Machine-learning estimates, not calculations

Crystal, Symmetry, Case, Functional, Remark, Result
4H-SiC, P63mc, F on C's site next to K on Si's site, ML-HSE06, -, binding energy (positive if they attract) (F_C(+1) + K_Si(-3) → F_C–K_Si(-2)) 4.2 eV
HfO2, Pca21, interstitial Co next to interstitial O, surrogate HSE06, -, binding energy (positive if they attract) (between neutral defects) 3.64 eV
theta-alumina, C2/m, zinc-fluorine pair (Zn_Al–F_O), surrogate HSE06, shallow levels aren't counted, transition level above valence band (+1/0) 0.34 eV
monoclinic zirconia, -, oxygen-scandium pair (O_i–Sc_Zr), surrogate HSE06, shallow levels aren't counted, transition level above valence band (-1/-3) 2.68 eV